Predictions of a model fitted to DFT for materials that may not exist

ML-r2SCAN+rVV10 with HSE06 band edges gives Ag(111) deposited on BN(110) (zinc blende structure) an electron Schottky barrier of 2.07 eV.
ML-r2SCAN+U predicts that the (0001) surface of Fe2GaP3O12 in P63/m (from the bulk band edges) has an ionization energy of 7.09 eV.
ML-r2SCAN+rVV10 with HSE06 band edges predicts that Sr(111) on YVO4(100) (zircon structure) has an electron Schottky barrier of 0.17 eV.
ML-DFT-r2SCAN predicts that the (430) CeNpS3 surface in Pnma has an ionization energy of 4.19 eV.
ML-DFT-HSE06 predicts that TeO3 (tellurium trioxide) in P4/nmm has an ε∞ of 3.80.
ML-DFT-r2SCAN predicts that Li2CuCa2 in P-3 has a plasma frequency of 3.82 eV.
ML-r2SCAN+rVV10 gives a film of YCu5(0001) [P6/mmm] on La2O3(0001) [P-3m1] (remark: this method failed a lab check) an interfacial work of separation of 1.28 J m-2.
ML-r2SCAN with HSE06's shift predicts that amorphous yttrium niobium oxide (Y0.91Nb0.09O1.59) (remark: a learned potential made the glass; this method failed a lab check) has a predicted Tauc optical gap of 4.64 eV.
ML-r2SCAN+U and HSE06 gives CrNbO5 in C2 an ε∞ of 4.97.
ML-DFT-r2SCAN gives Gd3ScO6 in R-3 a shear modulus G of 61 GPa.
ML-DFT-r2SCAN predicts that SrNd2Ga2O7 in P4_2/mnm has an ion-clamped dielectric constant (r²SCAN) of 4.17.
ML-r2SCAN+rVV10 predicts that C16H8F6O6S2 in P-1 has a formation energy of -0.55 eV per atom.
ML-DFT-HSE06 gives AcCoSe in P2_13 a predicted Eg of 1.17 eV.
ML-r2SCAN+rVV10 with HSE06 band edges gives the Pt(111)–1L-SnSe2 interface (remark: this method failed a lab check) an electron Schottky barrier of 0.11 eV.
ML-DFT-r2SCAN predicts that Ba21Ta3Ga30Mo2Au in Pm has a formation energy of -0.41 eV per atom.
ML-r2SCAN with HSE06 band edges predicts that H-terminated diamond(111) contacted by Au2Bi (remark: this method failed a lab check) has an electron Schottky barrier of 4.76 eV.
ML-DFT-HSE06 predicts that N on Se's site in Sc5AgGeSe7S3 in P-1 (remark: further charges may be stable) has an acceptor level (0/-1) above Ev of 0.06 eV.
ML-DFT-r2SCAN gives Sc4SnMg3 in Pmmm a plasma frequency of 2.92 eV.
ML-r2SCANh gives PbLuCuSe3 in Cmcm (remark: without LO-TO splitting) a highest phonon wavenumber at q = 0 (without LO–TO splitting) of 192 cm⁻¹.
ML-r2SCAN+rVV10 with HSE06 band edges predicts that Bi2Al4O9(010) [Pbam] covered by RbYS2(11-20) [R-3m], fit 4 has a valence-band offset (RbYS2 minus Bi2Al4O9) of 1.38 eV.
ML-r2SCAN, from the Fermi surface gives Ca3Ni6Zn2 in R3m a mean plasma energy ħω_p of 2.80 eV.
ML-r2SCAN+rVV10 with HSE06 band edges predicts that Pt(001) on KBr(001) (rock salt structure) has an electron Schottky barrier of 2.69 eV.
ML-DFT-r2SCAN gives MgNi3In2 in P6/mmm a predicted Eg of 0.00 eV.
ML-DFT-HSE06 predicts that a Cl-for-Se substitution in Li2CdSiSe4 in Pmn2_1 (remark: further charges may be stable) has a donor level (+1/0) above Ev of 2.51 eV.
ML-DFT-HSE06 predicts that Bi31MoAs16S32 in Pm has a predicted Eg of 0.79 eV.
ML-r2SCAN+rVV10 predicts that the (001) Cs2LiAlP2 surface in P-4m2 has an ionization energy of 1.21 eV.
ML-HSE06 + SOC predicts that the interface of Ga0.1875In0.8125P with Al0.5In0.5As on In0.375Al0.625As(001) (remark: this method failed a lab check) has a valence-band offset (In0.8125Ga0.1875P minus In0.5Al0.5As) of -0.19 eV.
ML-HSE06 + SOC predicts that the interface of Ge0.9375Si0.0625 with Al0.75Ga0.25As0.5P0.5 on Si0.875Ge0.125(001) (remark: this method failed a lab check) has a conduction-band offset (Al0.75Ga0.25As0.5P0.5 minus Si0.0625Ge0.9375) of -0.21 eV.
ML-DFT-r2SCAN predicts that HfZrNi4Al2 in P-6m2 has a formation energy of -0.63 eV per atom.
ML-HSE06 + SOC predicts that the interface of GaSb0.375As0.625 with In0.75Ga0.25As0.375P0.625 on InP(110) (remark: this method failed a lab check) has a valence-band offset (GaAs0.625Sb0.375 minus In0.75Ga0.25As0.375P0.625) of 0.59 eV.
ML-DFT-r2SCAN predicts that Lu2ZrO5 in Cmc2_1 has an ε∞ of 3.72.
ML-r2SCAN+rVV10 predicts that a film of NbAs2(20-1) [C2/m] on SiO2(01-11) [P3_221], fit 2 (remark: this method failed a lab check) has an interfacial work of separation of 1.06 J m-2.